To the reader: each result here is what a machine-learned model estimates the named functional would give, not a calculation or measurement. Some random noise has been added.

The ML-estimated hybrid DFT (HSE06) binding energy of the complex for neutral pair from neutral constituents (energy released on pairing) for cadmium on the germanium site next to interstitial iron in zinc blende SiGe (compositionally ordered alloy) is 1.75 eV.
In ML-estimated hybrid DFT (HSE06), the total complex binding energy (summed formation energies of the neutral constituents minus that of the neutral cluster) associated with a monovacancy with two Be and one Se substituted in its first shell in silicon-I is about 6.2 eV.
If ML-estimated hybrid DFT (HSE06) is used for diamond cubic elemental silicon (Fd-3m) containing the H interstitial attached to the Bi3V cluster (remark: all defects neutral), the resulting incremental interstitial binding energy is 2.47 eV.
With the ML-estimated hybrid DFT (HSE06) functional, the interstitial binding energy (relative to the existing neutral cluster and a distant neutral interstitial, positive if bound) for the defect in Si made by adding an interstitial Ni atom to a vacancy whose nearest neighbours include one B works out to 3.42 eV.
Within the ML-estimated hybrid DFT (HSE06) approximation, the complex binding energy (neutral pair from neutral constituents, positive means attraction) for a vanadium dopant on a germanium site next to boron in an interstitial position in zinc blende Si0.5Ge0.5 (ordered alloy) takes the value 1.9 eV.
The entry for P on Ge's site next to Re on Ge's site in diamond-cubic Ge (Fd-3m) records the ML-estimated hybrid DFT (HSE06) binding energy (neutral pair from neutral constituents, positive if bound) as 1.40 eV.
The ML-estimated hybrid DFT (HSE06) number for the complex binding energy (isolated defects minus complex) for neutral pair from neutral constituents of a hydrogen–strontium defect pair (H_Ge–Sr_Ge) in zinc-blende SiGe (ordered mixed crystal) is 2.5 eV.
The binding energy (positive if they attract) (between neutral defects) that ML-estimated hybrid DFT (HSE06) assigns to Cu on Ge's site next to Ni on Si's site in zinc-blende SiGe (F-43m, an ordered alloy) is 0.3 eV.
For a single Mo interstitial bound to a dopant-vacancy complex of composition SnV in Si-I (remark: all defects neutral), the incremental interstitial binding energy at the ML-estimated hybrid DFT (HSE06) level of theory is 2.5 eV.
In ML-estimated hybrid DFT (HSE06), the interstitial binding energy (relative to the existing neutral cluster and a distant neutral interstitial, positive if bound) associated with the complex formed when the C_i defect joins a single BV defect in diamond cubic Si (Fd-3m) is 5.60 eV.
For a system consisting of the Ni_i–O_i pair in zinc blende SiGe (F-43m, an ordered alloy), the ML-estimated hybrid DFT (HSE06) binding energy (positive if they attract) (between neutral defects) is about 0.7 eV.
In the ML-estimated hybrid DFT (HSE06) description of a vacancy whose nearest neighbours include two Be in diamond cubic Si after capturing a single Nb interstitial, the incremental binding energy (separate cluster and interstitial minus the combined complex, all neutral) is 2.9 eV.
What does ML-estimated hybrid DFT (HSE06) give for the binding energy E_b for neutral pair from neutral constituents (energy cost of separating the pair) of As on Si's site next to interstitial B in zinc-blende SiGe (F-43m, an ordered alloy)? 0.9 eV.
Note on the defect in germanium made by adding Zr at an interstitial site to the vacancy-dopant cluster In2V: capture energy (drop in energy on adding one neutral interstitial to the neutral cluster) with ML-estimated hybrid DFT (HSE06) is 1.89 eV.
Based on ML-estimated hybrid DFT (HSE06), the binding energy (positive if they attract) (between neutral defects) for a defect pair of an interstitial tungsten atom and a sulfur substitutional ($\mathrm{W_{i}}$–$\mathrm{S_{Ge}}$) in diamond-cubic Ge (#227) is estimated at 1.6 eV.
The ML-estimated hybrid DFT (HSE06) functional places the complex binding energy (neutral defects, positive if bound) for a sodium interstitial next to a substitutional palladium atom in diamond cubic silicon at about 1.70 eV.
The short answer is that the ML-estimated hybrid DFT (HSE06) binding energy Eb (neutral pair from neutral constituents, energy released on pairing) for V_{Si}–Se_{Ge} in zinc-blende GeSi (ordered mixed crystal) is 3.1 eV.
